A fitted model's guesses for materials that may not exist (not first-principles results):

[ML-r2SCAN+rVV10] HgMg₂Se₂S (P6₃/mmc): bulk modulus = 57 GPa
[an ML model of a dielectric-dependent hybrid+SOC] junction between Ca₀.₅Sr₀.₅SnO₃ and CaSnO₃ on K₀.₅Ag₀.₅NbO₃(001) (remark: this method failed a lab check): hole barrier from the first layer into the second = 0.03 eV
[ML-r2SCAN with HSE06's shift] amorphous Zn62Ge24W9Ga5 oxide (remark: a learned potential made the glass; this method failed a lab check): estimated Tauc gap = 3.51 eV
[ML-r2SCAN+rVV10 with HSE06 band edges] monoclinic ZrSe₃ (001)/orthorhombic GeF₂ (100) heterojunction: valence offset (film less substrate) = 1.21 eV
[ML-HSE06+SOC] junction between Ga₀.₁₂₅Al₀.₈₇₅Sb and Al₀.₆₈₇₅Ga₀.₃₁₂₅As₀.₂₅Sb₀.₇₅ on GaSb(001) (remark: this method failed a lab check): hole barrier from the first layer into the second = 0.00 eV
[ML-r2SCAN+rVV10] N₈H₈Br₂O₆ (P2₁/c): hole mass = 8.3 m_e
[an ML model of a learned potential] a-S₀.₄₅As₀.₂₈Se₀.₂₇: density = 3.28 g/cm³
[ML-r2SCAN with HSE06 band edges] Pd₃P/diamond (100) interface (remark: this method failed a lab check): electron barrier = 4.37 eV